Surrogate-model predictions

According to ML-predicted HSE06, the +2 state of the Se_Te–V_Te complex in ZnTe (zinc-blende) has a migration barrier of 1.53 eV.